Formula	Theory	Remark	Work of separation [J/m²]
bilayer platinum	ML-r2SCAN+rVV10	this method failed a lab check	0.47
TiSe2 homobilayer	ML-r2SCAN+rVV10	this method failed a lab check	0.33
HfS homobilayer	ML-r2SCAN+rVV10	this method failed a lab check	0.52
bilayer TiAgAs2Se6	ML-r2SCAN+rVV10	this method failed a lab check	0.31
HfAlTe homobilayer	ML-r2SCAN+rVV10	this method failed a lab check	0.41
CaIn2Te4 homobilayer	ML-r2SCAN+rVV10	this method failed a lab check	0.25
MoNiTeO6 homobilayer	ML-r2SCAN+rVV10	this method failed a lab check	0.52
YCCl homobilayer	ML-r2SCAN+rVV10	this method failed a lab check	0.22
TaSe2Cl2 homobilayer	ML-r2SCAN+rVV10	this method failed a lab check	0.23
VTe2 homobilayer	ML-r2SCAN+rVV10	this method failed a lab check	0.36
LuPS4 homobilayer	ML-r2SCAN+rVV10	this method failed a lab check	0.23
CuS2I homobilayer	ML-r2SCAN+rVV10	this method failed a lab check	0.27
CdBr2 homobilayer	ML-r2SCAN+rVV10	this method failed a lab check	0.18
bilayer FeI2	ML-r2SCAN+rVV10	this method failed a lab check	0.22
bilayer NbCoSe4	ML-r2SCAN+rVV10	this method failed a lab check	0.36
LuF4 homobilayer	ML-r2SCAN+rVV10	this method failed a lab check	0.39
NbTe2 homobilayer	ML-r2SCAN+rVV10	this method failed a lab check	0.45
FeTe homobilayer	ML-r2SCAN+rVV10	this method failed a lab check	0.32
MnBi2Te4 homobilayer	ML-r2SCAN+rVV10	this method failed a lab check	0.30
bilayer CdIn2Se4	ML-r2SCAN+rVV10	this method failed a lab check	0.31
TaCoTe4 homobilayer	ML-r2SCAN+rVV10	this method failed a lab check	0.36
bilayer BiSe2	ML-r2SCAN+rVV10	this method failed a lab check	0.34
MnS2 homobilayer	ML-r2SCAN+rVV10	this method failed a lab check	0.30
bilayer BaCNSeCl(H2O)	ML-r2SCAN+rVV10	this method failed a lab check	0.52
bilayer RhOI2	ML-r2SCAN+rVV10	this method failed a lab check	0.30
TiAgP2Se6 homobilayer	ML-r2SCAN+rVV10	this method failed a lab check	0.27
NiIS homobilayer	ML-r2SCAN+rVV10	this method failed a lab check	0.32
SiTe2 homobilayer	ML-r2SCAN+rVV10	this method failed a lab check	0.30
bilayer Sr2CoO2Br2	ML-r2SCAN+rVV10	this method failed a lab check	0.33
CoCl2 homobilayer	ML-r2SCAN+rVV10	this method failed a lab check	0.21
WCu2S4 homobilayer	ML-r2SCAN+rVV10	this method failed a lab check	0.28
bilayer AsOCl	ML-r2SCAN+rVV10	this method failed a lab check	0.21